Rough figures, taken from calculations and perturbed at random

Formula  Space group  System  Theory  Remark  Result
bulk 2H-WSe₂  -  interstitial As diffusion, q=0, unpaired electrons: 1  approximate r2SCAN  -  migration barrier (within the (0 0 1) plane) 0.75 eV
InP  -  interstitial Li diffusion, q=+1  approximate HSE06  -  migration barrier (in all three dimensions) 1.04 eV
SiC  F-43m  Sb migration by the vacancy mechanism, 3C, on Si's site, paired with a vacancy of Si, charge +1, unpaired electrons: 2  approximate HSE06  -  migration barrier (in all three dimensions) 6.48 eV
Si  -  interstitial As diffusion, q=-1  approximate r2SCAN  -  migration barrier (in all three dimensions) 0.87 eV
monoclinic ZrO₂  -  interstitial Au diffusion, q=+3  approximate r2SCAN  -  migration barrier (within the (1 0 0) plane) 4.05 eV
orthorhombic YF₃  -  interstitial N diffusion, q=-3  approximate HSE06  r2SCAN's barrier changed by +0.31 eV from the smaller supercell to the larger, so it may not be converged in the cell's size  migration barrier (along [0 0 1]) 1.57 eV
rhombohedral LiTaO₃  -  diffusion of the C_O-v_O complex, q=0  approximate r2SCAN  The lowest form's or the saddle's largest moves, in the smaller cell and then in HSE06, add up to over 0.8 Å, so HSE06's value is less sure  migration barrier (within the (0 0 1) plane) 2.58 eV
wurtzite BeO  -  interstitial Zn diffusion, q=+2  approximate r2SCAN  -  migration barrier (within the (0 0 1) plane) 1.1 eV
GaP  -  interstitial Li diffusion, q=+1  approximate r2SCAN  -  migration barrier (in all three dimensions) 0.84 eV
ZnS  F-43m  W migration by the interstitial mechanism, zinc-blende, charge 0  approximate r2SCAN  The program warned of excitonic_instability at the lowest form or on the highest hop, so an electronic state may not be the lowest; At the highest saddle the closed shell isn't the lowest electronic state; If the spin changes on the way, to 4 unpaired electrons, the barrier in r2SCAN could be as low as 0.61 eV; If the spin changes on the way, to 4 unpaired electrons, the barrier in HSE06 could be as low as 0.64 eV; If the spin changes on the way, to 2 unpaired electrons, the barrier in r2SCAN in the smaller cell could be as low as 0.98 eV  migration barrier (in all three dimensions) 1.52 eV
rutile GeO₂  -  interstitial Al diffusion, q=+3  approximate r2SCAN  -  migration barrier (along [0 0 1]) 0.37 eV
zinc-blende BAs  -  interstitial In diffusion, q=+1  approximate r2SCAN  In r2SCAN another form that isn't compact lies up to 0.4 eV below the one that the barrier counts from  migration barrier (at least along [1 0 0]) 2.5 eV